Compound & Theory & Remark & Density ρ [g/cm^3] \\
\hline
amorphous In54Zn33P13 oxide & ML-r2SCAN+rVV10 & a learned potential made the glass & 5.94 \\
amorphous Sc61Mg39 oxide & an ML model of a learned potential & - & 3.61 \\